Crystal, Space group, System, Method, E_form [eV]
Ge3B7P3N7, P3, "neutral N vacancy, N-rich", ML-DFT-r2SCAN, 7.7
Ra3SrTi4O12, I4mm, "neutral missing Ti atom (V(Ti)), Ti-rich conditions", ML-DFT-r2SCAN, 13.6
CaMn(CO3)2, R-3, "neutral missing Ca atom (V(Ca)), Ca-rich conditions", ML-r2SCAN+U, 9.1
tetragonal Heusler Pt2MnGa, -, "neutral missing Ga atom (V(Ga)), Ga-rich conditions", ML-DFT-PBEsol, 1.6
AgMg2InTe4, Cm, "neutral missing Te atom (V(Te)), Te-rich conditions", ML-DFT-r2SCAN, 1.8
MoAlO2, R-3m, "neutral missing Al atom (V(Al)), Al-rich conditions", ML-r2SCAN+rVV10, 3.5
NdAl3O6, Ia-3, "neutral Al vacancy, Al-rich", ML-DFT-r2SCAN, 11.2
W2HN3, P-62m, "neutral N vacancy, N-rich", ML-DFT-r2SCAN, 2.0
KAlSiO4, P4122, "neutral missing O atom (V(O)), O-rich conditions", ML-r2SCANh, 6.2
Fe5SiB2, I4/mcm, "neutral missing Si atom (V(Si)), Si-rich conditions", ML-DFT-r2SCAN, 2.3
Nb5Ge3, I4/mcm, "neutral Nb vacancy, Nb-rich", ML-DFT-r2SCAN, 2.2
SmAg2Sn, Fm-3m, "neutral Sm vacancy, Sm-rich", ML-DFT-r2SCAN, 1.5
Nb2O5, C2/c, "neutral Nb vacancy, Nb-rich", ML-DFT-r2SCAN, 13.8
Pd8AlGe2, C2/m, "neutral missing Ge atom (V(Ge)), Ge-rich conditions", ML-DFT-r2SCAN, 2.3
Sr2Mn3Sb2O2, I4/mmm, "neutral missing Sr atom (V(Sr)), Sr-rich conditions", ML-DFT-r2SCAN, 3.3
Na3CuNb4O12, R-3, "neutral O vacancy, O-rich", ML-DFT-HSE06, 5.1
LaNiGa, P21/c, "neutral missing Ni atom (V(Ni)), Ni-rich conditions", ML-DFT-r2SCAN, 1.1
Zr16Al3N19, R-3, "neutral missing N atom (V(N)), N-rich conditions", ML-DFT-r2SCAN, 2.8
Cs2LiAuCl6, Cc, "neutral missing Cl atom (V(Cl)), Cl-rich conditions", ML-r2SCAN+rVV10, 1.4
Au3Pt, Pm-3m, "neutral missing Au atom (V(Au)), Au-rich conditions", ML-DFT-r2SCAN, 0.5
Sr4GeSe2, Cc, "neutral missing Se atom (V(Se)), Se-rich conditions", ML-r2SCAN+rVV10, 5.0
Na2Y2W3TeO16, P-1, "neutral O vacancy, O-rich", ML-DFT-r2SCAN, 2.0
Mn2OF2, Fddd, "neutral missing Mn atom (V(Mn)), Mn-rich conditions", ML-DFT-r2SCAN, 3.2
Pu2NbIn4Bi2Sb2, P4/mmm, "neutral Bi vacancy, Bi-rich", ML-DFT-r2SCAN, 1.2
BaTi21Se25, R3m, "neutral missing Ba atom (V(Ba)), Ba-rich conditions", ML-DFT-r2SCAN, 2.7
CaBiO2At, I4mm, "neutral O vacancy, O-rich", ML-DFT-r2SCAN, 3.9
Mo4Rh2Ir3, C2/m, "neutral Rh vacancy, Rh-rich", ML-DFT-r2SCAN, 2.8
CsTe4Se2, I4/m, "neutral missing Se atom (V(Se)), Se-rich conditions", ML-r2SCAN+rVV10, 0.7
Sr2Ti6O13, C2/m, "neutral O vacancy, O-rich", ML-r2SCAN+U, 5.8
ScNiHg, Cmcm, "neutral missing Ni atom (V(Ni)), Ni-rich conditions", ML-DFT-r2SCAN, 1.0
K3Ag, Fm-3m, "neutral missing K atom (V(K)), K-rich conditions", ML-DFT-r2SCAN, 0.4
PbS3, P-421m, "neutral missing Pb atom (V(Pb)), Pb-rich conditions", ML-DFT-r2SCAN, 2.1